tin(100)–ML bismuth oxychloride interface by ML-r²SCAN+rVV10 with HSE06 band edges (remark: this method failed a lab check) => electron Schottky barrier -0.23 eV
4H-SiC(0001)/Au₂Bi interface by ML-r²SCAN with HSE06 band edges (remark: this method failed a lab check) => electron Schottky barrier 1.56 eV
Ho₇C₂OBr₁₂ (No. 2) by ML-r²SCAN+rVV10 => conduction-band effective mass 5.2 m0
LaGa3O3 (P-1) by ML-HSE06 => estimated energy band gap 0.00 eV